Read every value below as a machine-learned estimate of what the stated method would give, not as a calculation or measurement. Some random noise has been added.

The ML-estimated r2SCAN+rVV10 prediction for the relaxed work of separation (impurity left on the energetically preferred surface) of WO2(111) (tugarinovite structure) covered first with a sheet density of 3.6e14 N atoms per cm² and then with Pb(001) (remark: this method has passed no lab check, and failed one on pairs that react) is 1.1 J/m².
In ML-estimated HSE06, the defect-pair binding energy associated with the first-neighbour pair formed by an interstitial N atom and Se on the Ge sublattice in SiGe, ordered as zinc blende (the real alloy is random) (remark: all defects neutral) is 1.93 eV.
At the ML-estimated r2SCAN level, the relaxed film-substrate work of separation for Au(111) in contact with lithium niobate-type LiTaO3(10-10) across an interface containing P at a dose of 9.9e14 cm^-2 (remark: not checked against measurements) is 0.38 J/m2.
The ML-estimated r2SCAN result for the dopant segregation energy of interstitial S at the SiGe(001) face beneath a layer of Yb (remark: an idealized interface) is -7.17 eV.
Method: ML-estimated r2SCAN; property: film-substrate work of separation (including relaxation, with the impurity remaining on the surface where it is more stable); structure: the TiN(001)/rutile-type TiO2(100) boundary decorated with B at an areal density of 9.9 nm^-2 (remark: not checked against measurements); value: 0.6 J/m2.
The predicted interface segregation energy for the Ru/Ge(110) interface with a single F interstitial (remark: an idealized interface), using ML-estimated r2SCAN, is -0.97 eV.
The short answer is that the ML-estimated r2SCAN+rVV10 relaxed adhesion energy (work per area to split the interface, minimized over which surface keeps the impurity) for the Sn(100)/WSi2(001) (molybdenum disilicide structure) interface with 8.8 Cl atoms per square nanometre (remark: this method has passed no lab check, and failed one on pairs that react) is about 0.3 J/m2.
Method: ML-estimated HSE06; property: sequential binding energy (energy with which the preformed neutral cluster holds one further neutral interstitial); structure: a vacancy whose nearest neighbours include one S in germanium after capturing the Li interstitial; value: about 2.37 eV.
For reference, the ML-estimated HSE06 neutral-state binding energy for a vacant Ti site paired with a single As atom replacing O at nearest-neighbour distance in anatase TiO2 is 6.38 eV.
For a defect pair in β-Ga2O3 with substitutional Ba on the Ga site next to the S_O substitutional defect (remark: all defects neutral), the pairwise binding energy expected from ML-estimated HSE06 is about -0.4 eV.
